Neural-network predictions for real and hypothetical materials (not calculations).

We ran ML-DFT-HSE06 on Ti8Ta3SbO26 (space group P2/m) and found that its estimated band gap is 3.5 eV.
We ran ML-DFT-HSE06 on monoclinic Cu₂TcO₃ (copper technetium oxide) (space group C2/m) and found that its estimated band gap is 1.7 eV.